## SiO2–Mg3Zn interface
ML-r²SCAN results
remark: a learned potential made the glass
unrelaxed work of separation: 1.06 J m⁻²